Within ML-r2SCAN+rVV10, a (100)-oriented surface of La2Be2SiO7 in No. 113 is found to have an ionization energy of 5.63 eV.